Properties predicted by machine learning for materials that may not exist (not calculations).

* Zr4Sn12B4C5 (space group P3m1, #156): ML-DFT (PBEsol) room-temperature resistivity 14.0 micro-ohm cm
* LaIrCuGa5 intermetallic (space group Imm2, #44): ML-PBEsol+SOC room-temperature resistivity 26.0 micro-ohm cm
* SmSrBMn (space group P4/nmm, #129): ML-r2SCAN meta-GGA room-temperature resistivity 62 micro-ohm cm
* Nb3Mg4Si2 (niobium magnesium silicide) (space group P-62m, #189): ML-PBEsol+SOC room-temperature resistivity 58 micro-ohm cm